Estimated by a model fitted to DFT

Crystal & Functional & Remark & Result \\
\hline
tetragonal V$_5$Si$_3$(110) on hexagonal BeO(11-20) & ML-estimated r²SCAN+rVV10 & this method failed a lab check: work of separation & work of separation per unit area 1.52 J/m² \\
cubic ScNi$_2$(111) on cubic Th(111) & ML-estimated r²SCAN+rVV10 & - & work of separation per unit area 3.72 J/m² \\
cubic CoSi$_2$(110) on orthorhombic CaPtO$_3$(110) & ML-estimated r²SCAN+rVV10 & this method failed a lab check: work of separation & work of separation per unit area 3.49 J/m² \\
tetragonal TaMoN(001) on tetragonal Cs$_2$HgO$_2$(101) & ML-estimated r²SCAN+rVV10 & this method failed a lab check: work of separation & work of separation per unit area 0.71 J/m² \\
tetragonal Ag$_2$ZnSnS$_4$(001) on cubic LiF(100) & ML-estimated r²SCAN+rVV10 & - & work of separation per unit area 0.28 J/m² \\
TaN(11-20) [P-62m] on rhombohedral NiCl$_2$(0001) & ML-estimated r²SCAN+rVV10 & this method failed a lab check: work of separation & work of separation per unit area 0.28 J/m² \\
Co(0001) bonded to PdSi(011) (MnP type) & ML-estimated r²SCAN+rVV10 & this method has passed no lab check, and failed one on pairs that react & interface separation energy 3.3 J/m² \\
P-3m1 Sm2O2S(0001) on I4/mcm TlInTe2(110) & ML-estimated r²SCAN+rVV10 & - & work of separation per unit area 0.44 J/m² \\
cubic YAg(110) on cubic V$_3$Sb(110) & ML-estimated r²SCAN+rVV10 & - & work of separation per unit area 3.26 J/m² \\
tetragonal Pa(110) on orthorhombic BaSiO$_3$(001) & ML-estimated r²SCAN+rVV10 & this method failed a lab check: work of separation & work of separation per unit area 1.35 J/m² \\
tetragonal MoSi$_2$(001) on cubic CdS(100) & ML-estimated r²SCAN+rVV10 & this method failed a lab check: work of separation & work of separation per unit area 1 J/m² \\
rhombohedral Pt$_3$Te$_4$(0001) on tetragonal MoSi$_2$(110) & ML-estimated r²SCAN+rVV10 & - & work of separation per unit area 1.26 J/m² \\
cubic Pt(110) on hexagonal NbSi$_2$(0001) & ML-estimated r²SCAN+rVV10 & - & work of separation per unit area 4.83 J/m² \\
C2/m AlNbO4(110) on Fm-3m Mg2Sn(111) & ML-estimated r²SCAN+rVV10 & - & work of separation per unit area 0.9 J/m² \\
tetragonal HfH$_2$(101) on monoclinic Ag$_2$ZnSiO$_4$(010) & ML-estimated r²SCAN+rVV10 & this method failed a lab check: work of separation & work of separation per unit area 2.39 J/m² \\
hexagonal Pt$_2$B(0001) on cubic Ge(100) & ML-estimated r²SCAN+rVV10 & this method failed a lab check: work of separation & work of separation per unit area 2.73 J/m² \\